We used a machine-learned model to estimate what the named method would give for every value below; these are not calculations or measurements. Some random noise has been added.

Note that the ML-predicted HSE06 defect-defect binding energy for substitutional Pt adjacent to the Sr_Si substitutional defect in silicon (remark: all defects neutral) is 1.7 eV.
The binding energy (neutral pair relative to its separate neutral parts, positive if bound) for the S_i defect immediately neighbouring Nb occupying one Ge site in Ge, according to ML-predicted HSE06, is about 2.1 eV.
Note that the ML-predicted HSE06 total complex binding energy (summed formation energies of the neutral constituents minus that of the neutral cluster) for a vacancy decorated with two Bi and one Mg on adjacent substitutional sites in germanium is 5.09 eV.
The neutral-state binding energy that ML-predicted HSE06 assigns to the nearest-neighbour configuration of a single W interstitial and a single As atom replacing Ge in germanium is 0.0 eV.
ML-predicted HSE06 | a defect pair in SiGe (F-43m) with a single C atom replacing Ge next to the Li interstitial | pair binding energy (neutral charge states, negative if unbound) | 0.1 eV
Checked the ML-predicted HSE06 neutral binding energy (referenced to the two isolated neutral defects, positive if pairing is favoured) for a single Zr interstitial directly beside one C atom in an interstitial position in silicon and got 1.6 eV.
For reference, the ML-predicted HSE06 total binding energy (fully separated minus clustered, neutral charge states throughout) for a vacancy decorated with one C and two Zn on adjacent substitutional sites in Si is 3.5 eV.
For a vacancy decorated with four Se on adjacent substitutional sites in silicon after capturing an interstitial Cu atom, the interstitial binding energy (relative to the existing neutral cluster and a distant neutral interstitial, positive if bound) expected from ML-predicted HSE06 is 0.96 eV.
Note that the ML-predicted HSE06 pair binding energy (neutral charge states, negative if unbound) for a defect pair in SiGe (F-43m) with Pd at a site normally held by Si next to the V_Ge defect is about 2.1 eV.
The ML-predicted HSE06 value of the pairing energy (isolated neutral defects minus neutral pair, positive if bound) for a pair of adjacent defects in SiGe comprising vanadium on the Ge sublattice and a single Cr atom replacing Si is 3.0 eV.
Property: interstitial trapping energy (energy before capture minus energy after, neutral charge states throughout); system: an extra Ni atom between lattice sites held at a vacancy decorated with three Sn on adjacent substitutional sites in Si; ML-predicted HSE06 value: 1.48 eV.
The ML-predicted HSE06 result for the pair binding energy (neutral charge states, negative if unbound) of the nearest-neighbour pair of an interstitial Al atom and Ni at a site normally held by Ge in SiGe, ordered as zinc blende (the real alloy is random) is 2.4 eV.
